Ca7Ir3O2 [Cmmm, #65], (110)-oriented surface; ML-RPBE; C adsorption energy (RPBE): 2.48 eV